Machine-learning estimates, not calculations

Compound & Method & Remark & Work of separation [J/m²] \\
\hline
Fm-3m K2Se(111) on P-3m1 PtS2(0001) & ML-estimated r2SCAN+rVV10 & - & 0.3 \\
cubic LaPd$_3$ (111)/matlockite-type BaHCl (001) stack & ML-estimated r2SCAN+rVV10 & this method failed a lab check: work of separation & 0.56 \\
rhombohedral SrSn$_2$As$_2$ (0001)/trigonal Er$_2$O$_2$Se (01$\bar{1}$1) stack & ML-estimated r2SCAN+rVV10 & this method failed a lab check: work of separation & 0.35 \\
Fm-3m PtSn2(111) on Pmmn Cu3Sn(100) & ML-estimated r2SCAN+rVV10 & - & 1.4 \\
I-42d AgAlSe2(101) on Fd-3m ZnFe2O4(100) & ML-estimated r2SCAN+rVV10 & - & 1.87 \\
FeB-type ZrGe (010)/tetragonal MgF$_2$ (101) stack & ML-estimated r2SCAN+rVV10 & this method failed a lab check: work of separation & 0.69 \\
orthorhombic YGe$_3$ (010)/C11b TaNi$_2$ (110) stack & ML-estimated r2SCAN+rVV10 & - & 3.97 \\
I4/m Nb4N5(001) on P42/ncm AuBr(001) & ML-estimated r2SCAN+rVV10 & this method failed a lab check: work of separation & 0.66 \\
hexagonal MnSb (10$\bar{1}$0)/rhombohedral KPrS$_2$ (10$\bar{1}$4) stack & ML-estimated r2SCAN+rVV10 & this method failed a lab check: work of separation & 0.43 \\
D03-ordered Fe$_3$Al (100)/CrB-type NiB (110) stack & ML-estimated r2SCAN+rVV10 & - & 4.65 \\
cubic TbHg (110)/rhombohedral Sb (0001) stack & ML-estimated r2SCAN+rVV10 & - & 1.37 \\
tetragonal Co$_2$B (101)/rhombohedral Ba$_2$NF (10$\bar{1}$4) stack & ML-estimated r2SCAN+rVV10 & this method failed a lab check: work of separation & 1.78 \\
tetragonal YB$_4$ (100)/tetragonal SnF$_4$ (001) stack & ML-estimated r2SCAN+rVV10 & this method failed a lab check: work of separation & 2.13 \\
cubic NbC (100)/cubic LaNi$_2$ (100) stack & ML-estimated r2SCAN+rVV10 & - & 2.8 \\
cubic MgPd (110)/orthorhombic La$_3$TaO$_7$ (001) stack & ML-estimated r2SCAN+rVV10 & this method failed a lab check: work of separation & 1.05 \\
cubic LaS (100)/hexagonal BaAg$_5$ (0001) stack & ML-estimated r2SCAN+rVV10 & - & 1.14 \\
body-centered cubic Nb (100)/hexagonal TaSi$_2$ (10$\bar{1}$0) stack & ML-estimated r2SCAN+rVV10 & - & 4.83 \\
orthorhombic Ba$_2$ZnSb$_2$ (010)/cubic ScN (100) stack & ML-estimated r2SCAN+rVV10 & - & 0.57 \\
Cmcm TiSi2(021) on R-3c LaAlO3(11-20) & ML-estimated r2SCAN+rVV10 & this method failed a lab check: work of separation & 1.39 \\
face-centered cubic Pt (110)/orthorhombic AlInN$_2$ (010) [wurtzite (10-10)] stack & ML-estimated r2SCAN+rVV10 & this method failed a lab check: work of separation & 2.78 \\
tetragonal MgSiAs$_2$ (101)/hexagonal InGaO$_3$ (11$\bar{2}$0) stack & ML-estimated r2SCAN+rVV10 & - & 1.39 \\
Pm-3m MgPd(110) on Pnma CaZrO3(100) & ML-estimated r2SCAN+rVV10 & this method failed a lab check: work of separation & 1.46 \\
B2 ThTe (110)/rhombohedral La$_4$Ti$_3$O$_{12}$ (10$\bar{1}$4) stack & ML-estimated r2SCAN+rVV10 & this method failed a lab check: work of separation & 1.6 \\
fcc Cu (111)/orthorhombic Gd$_3$GaO$_6$ (110) stack & ML-estimated r2SCAN+rVV10 & this method failed a lab check: work of separation & 0.96 \\
R-3m KPrS2(10-14) on C2/m BaBiO3(111) & ML-estimated r2SCAN+rVV10 & - & 1.05 \\
P6/mmm BaAg5(0001) on Pnma ScAlO3(110) & ML-estimated r2SCAN+rVV10 & this method failed a lab check: work of separation & 1.13 \\
cubic Cu$_3$Au (100)/fcc Cu (111) stack & ML-estimated r2SCAN+rVV10 & - & 3.57 \\
cubic Sc$_3$InN (110)/hexagonal Zr$_5$Si$_3$ (10$\bar{1}$0) stack & ML-estimated r2SCAN+rVV10 & - & 2.84 \\
monoclinic Cu$_2$GeSe$_3$ (010)/cubic K$_2$Se (110) stack & ML-estimated r2SCAN+rVV10 & - & 0.69 \\
hexagonal WN (0001)/body-centered cubic Li (100) stack & ML-estimated r2SCAN+rVV10 & - & 4.23 \\
orthorhombic NiGe (001)/orthorhombic InPO$_4$ (011) stack & ML-estimated r2SCAN+rVV10 & this method failed a lab check: work of separation & 1.25 \\
hexagonal Pt$_2$Ge (11$\bar{2}$1)/orthorhombic TlF$_3$ (010) stack & ML-estimated r2SCAN+rVV10 & this method failed a lab check: work of separation & 1.07 \\